crystal & symmetry & functional & remark & result \\
\hline
Bi$_{2}$TeO$_{6}$(010) on top of ThCl$_{4}$(101) & - & ML-r2SCAN+rVV10 with HSE06 band edges & - & valence band discontinuity ΔE$_{v}$ (positive if higher in Bi$_{2}$TeO$_{6}$) -0.03 eV \\
K4InZr3S8 & R-3m & ML-r2SCAN+rVV10 & - & estimated band gap 0.00 eV \\
Sb(0001) on Sc2Si2O7(110) (thortveitite structure) & - & ML-r2SCAN+rVV10 & this method failed a lab check & interfacial work of separation 0.28 J m-2 \\
ZrIr$_{3}$(100) contact on Ba$_{3}$P$_{2}$O$_{8}$(0001) & - & ML-r2SCAN+rVV10 with HSE06 band edges & this method failed a lab check & n-type Schottky barrier 2.71 eV \\
Nb$_{5}$Si$_{3}$ contact on GaN(10$\bar{1}$0) & - & ML-r2SCAN with HSE06 band edges & this method failed a lab check & n-type Schottky barrier 0.90 eV \\
tetragonal CoCuLa$_{2}$(110) slab & P4/mmm & ML-DFT-r2SCAN & - & surface energy 0.84 J m-2 \\
P-6m2 MoP(10-10) on Fm-3m MgO(100) & - & ML-r2SCAN+rVV10 & this method failed a lab check & interfacial work of separation 0.56 J m-2 \\
orthorhombic AcSe$_{3}$Zr & Cmcm & ML-r2SCAN+rVV10 & - & estimated band gap 0.00 eV \\